Values estimated by a neural network for real and hypothetical materials:

We ran ML-r2SCAN+U on Ca2W3O8 (P63mc) and found that its average linear thermal expansion coefficient at 300 K is 4 10⁻⁶/K.

We ran ML-r2SCAN+rVV10, quasi-harmonic to first order on Al3Si (Pm-3m) and found that its αV/3 at 300 K (r2SCAN) is 23 10⁻⁶/K.

When GdFeO3-type SRO is calculated with ML-r2SCAN, the average linear thermal expansion coefficient at 300 K is 8 10⁻⁶/K.

We ran ML-r2SCAN+rVV10 on Mo2SeS3 (P3m1) and found that its average linear thermal expansion coefficient at 300 K is 7 10⁻⁶/K.

We ran ML-r2SCAN on Ta3CoC4N3 (Amm2) and found that its average linear thermal expansion coefficient at 300 K is 5 10⁻⁶/K.

When Sr8O7(O2) (R-3m) is calculated with ML-r2SCAN, the average linear thermal expansion coefficient at 300 K is 13 10⁻⁶/K.

We ran ML-r2SCAN, quasi-harmonic to first order on Ti2Pt2B3 (P63/mmc) and found that its αV/3 at 300 K (r2SCAN) is 8 10⁻⁶/K.

We ran ML-r2SCAN on CuAl2SbSe2 (I-4m2) and found that its average linear thermal expansion coefficient at 300 K is 7 10⁻⁶/K.

We ran ML-r2SCAN, quasi-harmonic to first order on PdTl6Te2 (Fm-3m) and found that its αV/3 at 300 K (r2SCAN) is 27 10⁻⁶/K.

When TbZn3 (Pnma) is calculated with ML-r2SCAN, the average linear thermal expansion coefficient at 300 K is 17 10⁻⁶/K.

When DyHf2P15 (P4/mmm) is calculated with ML-r2SCAN+rVV10, the average linear thermal expansion coefficient at 300 K is 9 10⁻⁶/K.

We ran ML-r2SCAN on NPd2O4 (I41/a) and found that its average linear thermal expansion coefficient at 300 K is 8 10⁻⁶/K.

When AlFeP2O8 (Pmc21) is calculated with ML-r2SCAN, the average linear thermal expansion coefficient at 300 K is 8 10⁻⁶/K.

We ran ML-r2SCAN, quasi-harmonic to first order on Y6In3GaPt12 (C2/c) and found that its αV/3 at 300 K (r2SCAN) is 10 10⁻⁶/K.

We ran ML-r2SCAN, quasi-harmonic to first order on TaC2 (P6/mmm) and found that its αV/3 at 300 K (r2SCAN) is 6 10⁻⁶/K.

We ran ML-r2SCAN, quasi-harmonic to first order on Tc3Pt (P63/mmc) and found that its αV/3 at 300 K (r2SCAN) is 7 10⁻⁶/K.